Formula	Method	Contact potential [eV]
hexagonal manganese arsenide (10-10) with a cubic BaMoO3(111) overlayer	ML-r²SCAN+rVV10	-0.95
monoclinic Ir4Si5(100) with a cubic LaPd3(110) overlayer	ML-r²SCAN+rVV10	-0.51
MoSi2-type TaNi2(001) with a tetragonal Hf3Si2(100) overlayer	ML-r²SCAN+rVV10	-1.59
Pm-3m YB6(110) on Cmcm ZrTe5(010)	ML-r²SCAN+rVV10	0.06
fcc cobalt(100) with a C15 ScNi2(100) overlayer	ML-r²SCAN+rVV10	-0.15
C15 LuIr2(100) with a marcasite-type copper diselenide (010) overlayer	ML-r²SCAN+rVV10	1.00
413 MAX phase AlTi4N3(0001) with a Td-WTe2(001) overlayer	ML-r²SCAN+rVV10	-0.22
L12 ScRh3(111) with a hexagonal ruthenium(10-10) overlayer	ML-r²SCAN+rVV10	0.48